# Neural-network predictions for real and hypothetical materials (not calculations)

- In₂SnCl₂ homobilayer (parent space group 166): ML-r²SCAN+rVV10 (remark: this method failed a lab check) work of separation 0.257 J/m²
- BL FeBr₃: ML-r²SCAN+rVV10 (remark: this method failed a lab check) work of separation 0.202 J/m²
- BL Nb₂AgSe₄: ML-r²SCAN+rVV10 (remark: this method failed a lab check) work of separation 0.413 J/m²
- BL MoCoTeO₆: ML-r²SCAN+rVV10 (remark: this method failed a lab check) work of separation 0.543 J/m²